We used a machine-learned model to estimate what the named method would give for every value below; these are not calculations or measurements. Some random noise has been added.

Note on Ga occupying one Si site next to a single vanadium atom replacing Si in SiGe, ordered as zinc blende (the real alloy is random): pairing energy (isolated neutral defects minus neutral pair, positive if bound) with ML-predicted HSE06 is 1.0 eV.
Note on a complex of the Cu_i defect and Pd on the Ge sublattice at nearest-neighbour separation in SiGe, ordered as zinc blende (the real alloy is random) (remark: all defects neutral): pairwise binding energy with ML-predicted HSE06 is about 1.66 eV.
When the Au_i defect added to the dopant-decorated vacancy CV in Ge (Fd-3m) (remark: all defects neutral) is treated with ML-predicted HSE06, the incremental interstitial binding energy is 5.0 eV.
Using ML-predicted HSE06, we find that the neutral complex binding energy for one Re atom in place of a host Ge atom with one Na atom in an interstitial position as its nearest neighbour in Ge is about 0.95 eV.
Question: For the Ti-on-Ge substitution with substitutional Re as its nearest neighbour in germanium, what is the neutral binding energy (referenced to the two isolated neutral defects, positive if pairing is favoured) in ML-predicted HSE06? Answer: about 1.66 eV.
For the In-on-Ge substitution next to substitutional Sc on the Si site in SiGe, the binding energy (separated minus paired, all defects neutral) expected from ML-predicted HSE06 is 0.0 eV.
